# Neural-network predictions for possibly hypothetical materials (not calculations)

crystal  space group  method  F_vib including zero-point energy at 100 K [meV per atom]
LiTaN2  R-3m  ML-r²SCAN+rVV10  68.2
Co4GeSe8  F-43m  ML-r2SCAN  31.2
CuMnInSe3  Cm  ML-r²SCAN+rVV10  19.4
SrNb2O6 (strontium metaniobate)  C2/m  ML-r2SCAN  65.4
Os2O2F3  C2/c  ML-r2SCAN  64.7
Ba2La2Se5  Pnma  ML-r2SCAN  12.3
ScPaSe4  C2/m  ML-r²SCAN+rVV10  20.4
Ba3SrMg8As8  Pn-3m  ML-r²SCAN+rVV10  25.5